| formula | space group | case | theory | result |
|---|---|---|---|---|
| triclinic Hf₄Mg₄Zr₅Pd₅ | P1 | (21̄0) surface plane | ML-r2SCAN | energy of hydrogen adsorption with the regularized-restored SCAN (r²SCAN) functional -1.19 eV |
| orthorhombic Co₄Ni | Imm2 | (101) surface plane | ML-BEEF-vdW, on RPBE's structures | adsorption energy ΔE_ads of CH₃ calculated with the BEEF-vdW functional 0.65 eV |
| trigonal Pd₂Pt₃Zn₄ | P3̄m1 | (101̄3) surface plane | ML-RPBE | OH adsorption energy (RPBE) 0.27 eV |
| orthorhombic La₁₂Zn₅In | Immm | (001) surface plane | ML-RPBE | H adsorption energy (RPBE) -0.71 eV |
| monoclinic Ba₂Ca₂MgO₅ | C2/m | (101) surface plane | ML-BEEF-vdW, on RPBE's structures | H adsorption energy (BEEF-vdW) 0.42 eV |
| CuAg2Au3 | P4/mmm | (114) surface | an ML model of the study of adsorption in HSE06 (starting from r2SCAN's structures) | HSE06 adsorption energy of H 0.04 eV |
| CuRuO4 | Cmcm | (112) surface | an ML model of the study of adsorption in HSE06+D4 (starting from r2SCAN's structures) | E_ads of H₂O (HSE06+D4) -0.76 eV |
| rhombohedral La₂CdPdO₆ | R3̄ | (0001) surface plane | ML-r2SCAN | energy of hydrogen adsorption with the regularized-restored SCAN (r²SCAN) functional -1.41 eV |
| trigonal ZnWB₄C₁₆N₁₆ | P3̄m1 | (011̄2) surface plane | ML-r2SCAN | energy of sulfur adsorption with the regularized-restored SCAN (r²SCAN) functional -0.15 eV |
| orthorhombic BaPd₃N₆ | Cmcm | (001) surface plane | ML-RPBE | Cl adsorption energy (RPBE) -0.95 eV |
| CaZrO3 | Pnma | (013) surface | an ML model of the study of adsorption in HSE06 (starting from r2SCAN's structures) | OH adsorption energy (HSE06) 1.08 eV |
| orthorhombic LaCu₂Sn | Pmma | (100) surface plane | ML-RPBE | CH₃ adsorption energy (RPBE) 0.58 eV |
| tetragonal Ga₃Ge | I4/mmm | (001) surface plane | an ML model of the study of adsorption in HSE06 (starting from r2SCAN's structures) | HSE06 adsorption energy of S -0.40 eV |
| orthorhombic PtGeAs | Pmn2₁ | (101) surface plane | ML-RPBE | N adsorption energy (RPBE) 1.21 eV |
| Te6In2O | C2/m | (001) surface | ML-RPBE | CO adsorption energy (RPBE) 0.01 eV |
| cubic Sc₃TaN₄ | Pm3̄m | (100) surface plane | ML-RPBE | CO adsorption energy (RPBE) -0.92 eV |
| monoclinic BiScS₃ | P2₁/m | (101̄) surface plane | ML-RPBE | C adsorption energy (RPBE) 4.28 eV |
| CeGeO4 | I41/amd | (100) surface | an ML model of the study of adsorption in HSE06+D4 (starting from r2SCAN's structures) | adsorption energy ΔE_H calculated with HSE06+D4 -1.40 eV |
| Ag3Ga2Sn | Cmcm | (110) surface | ML-RPBE | H adsorption energy (RPBE) 0.30 eV |
| HfMnAs | Pnma | (211) surface | ML-RPBE | N adsorption energy (RPBE) -1.53 eV |
| CeMg2Ni5 | I4/mmm | (114) surface | ML-r2SCAN | energy of carbon adsorption with the regularized-restored SCAN (r²SCAN) functional 1.65 eV |
| orthorhombic Ca₃Ni₃Pd | Cmcm | (010) surface plane | an ML model of the study of adsorption in HSE06+D4 (starting from r2SCAN's structures) | adsorption energy ΔE_H calculated with HSE06+D4 -0.83 eV |
| tetragonal SrCuN | P4₂/mmc | (211) surface plane | ML-RPBE | Cl adsorption energy (RPBE) -2.20 eV |
| orthorhombic BaPd₅Sn₃ | Cmcm | (010) surface plane | an ML model of the study of adsorption in HSE06+D4 (starting from r2SCAN's structures) | E_ads of CO (HSE06+D4) -1.41 eV |